ML estimates for materials that may not exist

| crystal | space group | system | method | remark | result |
|---|---|---|---|---|---|
| interface of GaAsSb (Sb content 25%) with Cd₀.₃₁₂₅Mg₀.₆₈₇₅Se₀.₈₇₅Te₀.₁₂₅ (substrate: InAs(001)) | - | - | ML-HSE06 + spin-orbit coupling | this method failed a lab check | hole barrier from GaAs₀.₇₅Sb₀.₂₅ into Cd₀.₃₁₂₅Mg₀.₆₈₇₅Se₀.₈₇₅Te₀.₁₂₅ 1.51 eV |
| Mo₇₇P₂₃ amorphous alloy (at.%) | - | - | ML-r2SCAN | a learned potential made the glass | formation energy per atom (E_form) -0.09 eV atom⁻¹ |
| a-B₃₈C₃₅Si₂₇ (mass density 2.629 g cm⁻³) | - | - | ML-r2SCAN+rVV10 | a learned potential made the glass | modulus of elasticity 276 GPa |
| Sc6W2S9O6 | Immm | neutral S vacancy, S-rich | ML-r2SCAN | - | E_f 1.86 eV |
| RbSr2AsI2 | P-3m1 | (10-11) surface | ML-r2SCAN | - | E_vac − E_VBM 3.45 eV |
| Cu₂NiSn₃P₆O₂₄ | No. 1 | - | ML-r2SCAN+U | - | predicted VBM–CBM gap 0.80 eV |
| a-Sc₂O₃–SiO₂–Al₂O₃ (37.1 mol% Sc₂O₃, 48.5 mol% SiO₂, 14.4 mol% Al₂O₃) | - | - | ML-r2SCAN with HSE06's shift | a learned potential made the glass; this method failed a lab check | predicted Tauc bandgap Eg 5.87 eV |
| a-Hf₀.₇Ta₀.₃O₁.₉₃N₀.₁₅ | - | - | ML-r2SCAN+rVV10 | a learned potential made the glass | formation energy per atom (E_form) -3.37 eV atom⁻¹ |
| TiSb on Cd2SeTe(110) | - | - | ML-r2SCAN | - | specific interfacial energy 0.40 J/m2 |
| LaCaC₄ | No. 12 | - | ML-r2SCAN | - | electrical resistivity at 300 K 22.8 micro-ohm cm |
| CoK₂Br₄ | No. 121 | - | ML-HSE06 | - | predicted VBM–CBM gap 4.26 eV |
| GeSe | Pnma | Ge vacancy, in the growth that favours it most | ML-r2SCAN+rVV10 with HSE06 band edges | further charges may be stable | formation energy with the Fermi level at midgap 0.46 eV |
| NiBaRb₂F₆ | No. 225 | - | ML-HSE06 | - | predicted VBM–CBM gap 6.50 eV |
| a-ZrO₂ with a V₃Ga overlayer | - | - | ML-r2SCAN | a learned potential made the glass; this method failed a lab check | effective work function 4.03 eV |
| La₈In₁₂SbIr₂ | No. 11 | - | ML-r2SCAN, quasi-harmonic to first order | - | αV/3 at 300 K (r2SCAN) 12.8 ppm/K |
| Sn2P2S6 | Pc | - | ML-r2SCAN+rVV10 | - | predicted VBM–CBM gap 2.25 eV |
| GaCu₃Ca₄ | No. 12 | - | ML-r2SCAN | - | electrical resistivity at 300 K 33.9 micro-ohm cm |
| Sb2O2ClF | P-1 | - | ML-r2SCAN+rVV10 | - | bulk modulus B 23.9 GPa |
| TiMo3C4 | P-3m1 | neutral Mo vacancy, Mo-rich | ML-r2SCAN | - | E_f 3.67 eV |
| In₂NbTi₃Sb₂ | No. 156 | (0001)-oriented surface | ML-RPBE | - | RPBE adsorption energy of N -2.15 eV |
| Ba₅Sb₄ | No. 64 | B_Sb | ML-HSE06 | further charges may be stable | (0/+) defect level above the top of the valence band 0.23 eV |
| BeSiNP | Cc | - | ML-r2SCAN | - | electron effective mass 0.40 mₑ |
| interface of GaAs with InAlP (In content 62.5%) (substrate: In₀.₉₃₇₅Ga₀.₀₆₂₅P(001)) | - | - | ML-HSE06 + spin-orbit coupling | this method failed a lab check | hole barrier from GaAs into In₀.₆₂₅Al₀.₃₇₅P 0.68 eV |
| Ga2SbP | I-42d | P vacancy | ML-r2SCAN+rVV10 with HSE06 band edges | further charges may be stable | (0/+) defect level above the top of the valence band 0.48 eV |
| interface of K₀.₅Ag₀.₅TaO₃ with SrSnO₃ (substrate: PbSnO₃(001)) | - | - | an ML model of a dielectric-dependent hybrid + spin-orbit coupling | this method failed a lab check | electron barrier from K₀.₅Ag₀.₅TaO₃ into SrSnO₃ -0.04 eV |
| interface of Ba₀.₅Pb₀.₅ZrO₃ with LaGa₀.₇₅In₀.₂₅O₃ (substrate: CaZrO₃(001)) | - | - | an ML model of a dielectric-dependent hybrid + spin-orbit coupling | this method failed a lab check | hole barrier from Ba₀.₅Pb₀.₅ZrO₃ into LaGa₀.₇₅In₀.₂₅O₃ 0.67 eV |
| PtPdZrSc | No. 166 | (011̄1)-oriented surface | ML-r2SCAN | - | surface energy σ 1.43 J/m2 |
| Hf₅U₄P₁₀ | No. 12 | (111)-oriented surface | ML-r2SCAN | - | E_vac − EF 3.81 eV |
| RbNbCl6 | F-43m | - | ML-r2SCAN+rVV10 | - | hole effective mass 2.68 mₑ |
| GeIrO4 | Cmmm | - | ML-r2SCAN | - | bulk modulus B 267 GPa |
| CoAsS | Pca21 | at 300 K | ML-r2SCAN | - | isotope-pure lattice thermal conductivity (LTC) 29.0 W m⁻¹ K⁻¹ |
| LaSrO₂ | No. 123 | - | ML-r2SCAN | - | predicted VBM–CBM gap 0.00 eV |